Machine-learning estimates, not calculations

Co(10-10) (P63/mmc)/NiTe2(0001) (P-3m1) by estimated r2SCAN+rVV10 → work of separation 1.95 J/m^2
TaSe3(10-2) (P21/m)/ZrO2(100) (P42/nmc) by estimated r2SCAN+rVV10 (remark: this method failed a lab check: work of separation) → work of separation 0.58 J/m^2
Pd16S7(110) (I-43m)/ZrCoBi(110) (F-43m) by estimated r2SCAN+rVV10 (remark: this method failed a lab check: work of separation) → work of separation 2.83 J/m^2
Cr(110) (Im-3m)/MgAl2O4(110) (Fd-3m) by estimated r2SCAN+rVV10 (remark: this method failed a lab check: work of separation) → work of separation 1.85 J/m^2
P4/mmm MnPt(110) on Fddd BaAu2P4(001) by estimated r2SCAN+rVV10 (remark: this method failed a lab check: work of separation) → work of separation 2.24 J/m^2
P4/mbm YB4(100) on P4/mmm FePt(100) by estimated r2SCAN+rVV10 → work of separation 3.03 J/m^2
TiTc(111) (Pm-3m)/TaC(100) (Fm-3m) by estimated r2SCAN+rVV10 → work of separation 3.6 J/m^2
SrTl(110) (Pm-3m)/Na(100) (Im-3m) by estimated r2SCAN+rVV10 → work of separation 0.66 J/m^2